crystal; space group; functional; result
Al₄CuIn₂La; R3̄m, rhombohedral; ML-r2SCAN; ε2 at 0.75 eV excluding the intraband (Drude) term 44.8
AsEu₆O₁₄Sb; P1, triclinic; ML-r2SCAN; maximum effective transverse piezoelectric stress constant of a clamped thin film 0.63 C/m2
Br₅ORb₂W; I4mm, tetragonal; ML-r2SCAN+U+rVV10; electron effective mass along c 3.0 m_e
MgPrPt₂SbSr; P1, triclinic; ML-r2SCAN; C44 32.0 GPa
CoF₆Ir; P312, trigonal; ML-r2SCAN; me* (DOS) 14.9 m_e
Bi₆Br₂Pd₉Te₈; Cm, monoclinic; ML-r2SCAN+rVV10; real dielectric function ε1(633 nm) -0.3
Sr2Nb2O7; Fd-3m; ML-r2SCAN; crystallographic density Dx 5.15 g/cc
Pt₆RhTa; Fmmm, orthorhombic; ML-r2SCAN; real dielectric function ε1(633 nm) -9.7